These calculated values have been blurred a little, so none is exact

{"compound": "4H-SiC", "system": "O substituting Si and migrating via a Si vacancy, q = 0, unpaired electrons: 2", "method": "approximate r2SCAN", "remark": "In r2SCAN the search met a form with two or more host atoms on other elements' sites, 5.6 eV under the path's top; The r2SCAN search in 96 sites also met a path whose top is at only about 6.6 eV; If the spin changes on the way, to 0 unpaired electrons, the barrier in r2SCAN could be as low as 5.44 eV; If the spin changes on the way, to 0 unpaired electrons, the barrier in HSE06 could be as low as 5.82 eV, or lower if opposite spins part; In r2SCAN, in the smaller cell, this record's own spin lies at only 6.23 eV at the highest saddle of the path with 0 unpaired electrons", "hopping barrier for long-range diffusion (within the (0 0 1) plane) [eV]": 7.17}